Ta3B4 contact on AlSb(001) by ML-r2SCAN with HSE06 band edges (remark: this method failed a lab check) -> electron barrier 0.96 eV
amorphous Ge30As45Sn25 by ML-r2SCAN+rVV10 (remark: a learned potential made the glass) -> formation energy 0.04 eV/atom
a-Si18.9Al13.3Y4.8O59.2N3.8 by an ML model of a learned potential -> density 2.89 g/cm³
AgP12Pb4IO29 (P2_1/m) by ML-r2SCAN and r2SCAN+rVV10 -> electronic permittivity 3.20
largely disordered Ni3Hf deposited on ZrO2 by ML-r²SCAN (remark: a learned potential made the glass) -> unrelaxed work of separation 3.79 J/m²
Cu(001) bonded to CaF2(110) (fluorite structure) by ML-r2SCAN+rVV10 with HSE06 band edges -> electron barrier 4.24 eV
amorphous Hf60Ta40 oxide by ML-r2SCAN+rVV10 (remark: a learned potential made the glass) -> Young's modulus 127 GPa
RbSc4Sb3Se2 (P-4m2) by ML-G0W0 with spin-orbit coupling -> estimated band gap 0.75 eV
interface of In0.0625Al0.6875Ga0.25N with AlGaN (Al content 75%), coherently strained to (0001)-oriented GaN by ML-HSE06 + spin-orbit coupling (remark: this method failed a lab check) -> hole barrier from the first layer into the second 0.02 eV
Gd3IrTe2 (P21/m), (012) surface by ML-r²SCAN -> work function 3.39 eV
RbCu3S4 (P6/mmm) by ML-r²SCAN -> formation energy -0.42 eV/atom
amorphous tin-tungsten alloy (58 at.% Sn and 42 at.% W) by ML-r²SCAN (remark: a learned potential made the glass) -> formation energy 0.45 eV/atom